Properties predicted by machine learning for possibly hypothetical materials.

When amorphous As21Ge8Te34S37 is calculated with ML-r2SCAN+D3 (remark: a learned potential made the glass), the predicted gap without tail states is 1.38 eV.